an ML model of a dielectric-dependent hybrid with spin–orbit coupling gives the SrHf0.5Ti0.5O3/SrHfO3 interface, (001) orientation, at the in-plane lattice constant of PrScO3 (remark: this method failed a lab check) a conduction band lineup (SrHfO3 measured from SrHf0.5Ti0.5O3) of 1.36 eV.
an ML model of a dielectric-dependent hybrid with spin–orbit coupling predicts that the β-Al1.5In0.25Ga0.25O3/β-(Al0.375Ga0.625)2O3 interface, (010) orientation, at the in-plane lattice constant of β-Al0.25Ga1.75O3 (remark: this method failed a lab check) has a conduction band lineup (β-Al0.75Ga1.25O3 measured from β-Al1.5In0.25Ga0.25O3) of -0.18 eV.
an ML model of a dielectric-dependent hybrid with spin–orbit coupling predicts that the NaTa0.75Sb0.25O3/LaAlO3 interface, (001) orientation, at the in-plane lattice constant of SrHf0.25Ti0.75O3 (remark: this method failed a lab check) has a conduction band lineup (LaAlO3 measured from NaTa0.75Sb0.25O3) of 1.14 eV.
an ML model of a dielectric-dependent hybrid with spin–orbit coupling gives the PbZrO3/CaZr0.5Ti0.5O3 interface, (001) orientation, at the in-plane lattice constant of NdScO3 (remark: this method failed a lab check) a conduction band lineup (CaZr0.5Ti0.5O3 measured from PbZrO3) of 0.23 eV.
an ML model of a dielectric-dependent hybrid with spin–orbit coupling gives the β-(Al0.375Ga0.625)2O3/β-(Al0.75Ga0.25)2O3 interface, (−201) orientation, at the in-plane lattice constant of β-Al0.5In0.25Ga1.25O3 (remark: this method failed a lab check) a conduction band lineup (β-Al1.5Ga0.5O3 measured from β-Al0.75Ga1.25O3) of 0.61 eV.
an ML model of a dielectric-dependent hybrid with spin–orbit coupling gives the La0.5Y0.5Al0.25Ga0.75O3/Ba0.5Pb0.5HfO3 interface, (001) orientation, at the in-plane lattice constant of KNbO3 (remark: this method failed a lab check) a conduction band lineup (Ba0.5Pb0.5HfO3 measured from La0.5Y0.5Al0.25Ga0.75O3) of -1.49 eV.
an ML model of a dielectric-dependent hybrid with spin–orbit coupling gives the KTa0.25Sb0.75O3/AgNbO3 interface, (001) orientation, at the in-plane lattice constant of Sr0.5Ca0.5Zr0.75Ti0.25O3 (remark: this method failed a lab check) a conduction band lineup (AgNbO3 measured from KTa0.25Sb0.75O3) of 0.43 eV.
an ML model of a dielectric-dependent hybrid with spin–orbit coupling gives the K0.5Na0.5Nb0.5Sb0.5O3/SrSn0.25Ti0.75O3 interface, (001) orientation, at the in-plane lattice constant of LaGa0.5Sc0.5O3 (remark: this method failed a lab check) a conduction band lineup (SrSn0.25Ti0.75O3 measured from K0.5Na0.5Nb0.5Sb0.5O3) of -0.46 eV.
an ML model of a dielectric-dependent hybrid with spin–orbit coupling predicts that LaAl0.25Sc0.75O3/KTaO3 on PbZr0.5Ti0.5O3(001) (remark: this method failed a lab check) has a conduction band lineup (KTaO3 measured from LaAl0.25Sc0.75O3) of -2.61 eV.
an ML model of a dielectric-dependent hybrid with spin–orbit coupling predicts that the CaHfO3/BaSn0.25Ti0.75O3 interface, (001) orientation, at the in-plane lattice constant of SrTiO3 (remark: this method failed a lab check) has a conduction band lineup (BaSn0.25Ti0.75O3 measured from CaHfO3) of -2.84 eV.
an ML model of a dielectric-dependent hybrid with spin–orbit coupling gives the SrSn0.25Ti0.75O3/LaInO3 interface, (001) orientation, at the in-plane lattice constant of NdScO3 (remark: this method failed a lab check) a conduction band lineup (LaInO3 measured from SrSn0.25Ti0.75O3) of 1.35 eV.
an ML model of a dielectric-dependent hybrid with spin–orbit coupling gives the CaZr0.25Ti0.75O3/K0.5Na0.5NbO3 interface, (001) orientation, at the in-plane lattice constant of NdGaO3 (remark: this method failed a lab check) a conduction band lineup (K0.5Na0.5NbO3 measured from CaZr0.25Ti0.75O3) of -0.90 eV.
an ML model of a dielectric-dependent hybrid with spin–orbit coupling gives the Sr0.5Pb0.5Hf0.75Sn0.25O3/YInO3 interface, (001) orientation, at the in-plane lattice constant of KTaO3 (remark: this method failed a lab check) a conduction band lineup (YInO3 measured from Sr0.5Pb0.5Hf0.75Sn0.25O3) of 0.42 eV.
an ML model of a dielectric-dependent hybrid with spin–orbit coupling gives Ba0.5Pb0.5Zr0.25Ti0.75O3/SrZrO3 on PbHfO3(001) (remark: this method failed a lab check) a conduction band lineup (SrZrO3 measured from Ba0.5Pb0.5Zr0.25Ti0.75O3) of 2.07 eV.
an ML model of a dielectric-dependent hybrid with spin–orbit coupling gives the LaGa0.25Y0.75O3/LaScO3 interface, (001) orientation, at the in-plane lattice constant of BiAl0.5Lu0.5O3 (remark: this method failed a lab check) a conduction band lineup (LaScO3 measured from LaGa0.25Y0.75O3) of -0.31 eV.
an ML model of a dielectric-dependent hybrid with spin–orbit coupling predicts that the β-(Al0.375Ga0.625)2O3/β-Al0.75In0.25GaO3 interface, (−201) orientation, at the in-plane lattice constant of β-Al1.5In0.25Ga0.25O3 (remark: this method failed a lab check) has a conduction band lineup (β-Al0.75In0.25GaO3 measured from β-Al0.75Ga1.25O3) of -0.09 eV.
an ML model of a dielectric-dependent hybrid with spin–orbit coupling gives the Ba0.5Pb0.5SnO3/BaTiO3 interface, (001) orientation, at the in-plane lattice constant of NdScO3 (remark: this method failed a lab check) a conduction band lineup (BaTiO3 measured from Ba0.5Pb0.5SnO3) of 0.18 eV.
an ML model of a dielectric-dependent hybrid with spin–orbit coupling gives the BaSn0.25Ti0.75O3/Ba0.5Pb0.5Hf0.75Sn0.25O3 interface, (001) orientation, at the in-plane lattice constant of NaSbO3 (remark: this method failed a lab check) a conduction band lineup (Ba0.5Pb0.5Hf0.75Sn0.25O3 measured from BaSn0.25Ti0.75O3) of 1.04 eV.
an ML model of a dielectric-dependent hybrid with spin–orbit coupling gives the SrHfO3/CaHfO3 interface, (001) orientation, at the in-plane lattice constant of SrTiO3 (remark: this method failed a lab check) a conduction band lineup (CaHfO3 measured from SrHfO3) of 0.44 eV.
an ML model of a dielectric-dependent hybrid with spin–orbit coupling gives β-Al1.5In0.25Ga0.25O3/β-Al1.25In0.5Ga0.25O3 on β-Al0.25Ga1.75O3(010) (remark: this method failed a lab check) a conduction band lineup (β-Al1.25In0.5Ga0.25O3 measured from β-Al1.5In0.25Ga0.25O3) of -0.61 eV.
an ML model of a dielectric-dependent hybrid with spin–orbit coupling gives the La0.5Y0.5Sc0.25In0.75O3/CaSnO3 interface, (001) orientation, at the in-plane lattice constant of Ba0.5Ca0.5ZrO3 (remark: this method failed a lab check) a conduction band lineup (CaSnO3 measured from La0.5Y0.5Sc0.25In0.75O3) of -1.68 eV.
an ML model of a dielectric-dependent hybrid with spin–orbit coupling gives the KNbO3/Sr0.5Ca0.5Sn0.75Ge0.25O3 interface, (001) orientation, at the in-plane lattice constant of SrTiO3 (remark: this method failed a lab check) a conduction band lineup (Sr0.5Ca0.5Sn0.75Ge0.25O3 measured from KNbO3) of 1.19 eV.
an ML model of a dielectric-dependent hybrid with spin–orbit coupling gives the β-(Al0.625Ga0.375)2O3/β-(Al0.75In0.25)2O3 interface, (001) orientation, at the in-plane lattice constant of β-Al1.25In0.25Ga0.5O3 (remark: this method failed a lab check) a conduction band lineup (β-Al1.5In0.5O3 measured from β-Al1.25Ga0.75O3) of -0.35 eV.
an ML model of a dielectric-dependent hybrid with spin–orbit coupling predicts that the β-AlGaO3/β-(Al0.75Ga0.25)2O3 interface, (010) orientation, at the in-plane lattice constant of β-Ga2O3 (remark: this method failed a lab check) has a conduction band lineup (β-Al1.5Ga0.5O3 measured from β-AlGaO3) of 0.38 eV.
an ML model of a dielectric-dependent hybrid with spin–orbit coupling predicts that the La0.5Bi0.5Al0.75Sc0.25O3/KTa0.5Nb0.5O3 interface, (001) orientation, at the in-plane lattice constant of BaSnO3 (remark: this method failed a lab check) has a conduction band lineup (KTa0.5Nb0.5O3 measured from La0.5Bi0.5Al0.75Sc0.25O3) of -1.05 eV.
an ML model of a dielectric-dependent hybrid with spin–orbit coupling predicts that La0.5Y0.5Al0.25Sc0.75O3/AgNb0.25Sb0.75O3 on Ba0.5Pb0.5Ti0.25Ge0.75O3(001) (remark: this method failed a lab check) has a conduction band lineup (AgNb0.25Sb0.75O3 measured from La0.5Y0.5Al0.25Sc0.75O3) of -3.74 eV.
an ML model of a dielectric-dependent hybrid with spin–orbit coupling predicts that the β-Al0.75In0.5Ga0.75O3/β-(Al0.625Ga0.375)2O3 interface, (010) orientation, at the in-plane lattice constant of β-Al0.75Ga1.25O3 (remark: this method failed a lab check) has a conduction band lineup (β-Al1.25Ga0.75O3 measured from β-Al0.75In0.5Ga0.75O3) of 1.50 eV.
an ML model of a dielectric-dependent hybrid with spin–orbit coupling predicts that the KTaO3/SrSn0.25Ti0.75O3 interface, (001) orientation, at the in-plane lattice constant of PbSnO3 (remark: this method failed a lab check) has a conduction band lineup (SrSn0.25Ti0.75O3 measured from KTaO3) of 0.04 eV.
an ML model of a dielectric-dependent hybrid with spin–orbit coupling predicts that the β-(Al0.75Ga0.25)2O3/β-AlIn0.5Ga0.5O3 interface, (001) orientation, at the in-plane lattice constant of β-Al1.5In0.25Ga0.25O3 (remark: this method failed a lab check) has a conduction band lineup (β-AlIn0.5Ga0.5O3 measured from β-Al1.5Ga0.5O3) of -1.26 eV.
an ML model of a dielectric-dependent hybrid with spin–orbit coupling gives the β-Al0.25In0.5Ga1.25O3/β-(In0.125Ga0.875)2O3 interface, (001) orientation, at the in-plane lattice constant of β-Al1.25Ga0.75O3 (remark: this method failed a lab check) a conduction band lineup (β-In0.25Ga1.75O3 measured from β-Al0.25In0.5Ga1.25O3) of 0.09 eV.
an ML model of a dielectric-dependent hybrid with spin–orbit coupling predicts that SrHf0.75Ge0.25O3/LaScO3 on Sr0.5Pb0.5HfO3(001) (remark: this method failed a lab check) has a conduction band lineup (LaScO3 measured from SrHf0.75Ge0.25O3) of 0.13 eV.
an ML model of a dielectric-dependent hybrid with spin–orbit coupling predicts that the La0.5Bi0.5LuO3/KTaO3 interface, (001) orientation, at the in-plane lattice constant of BaSn0.75Ge0.25O3 (remark: this method failed a lab check) has a conduction band lineup (KTaO3 measured from La0.5Bi0.5LuO3) of -1.24 eV.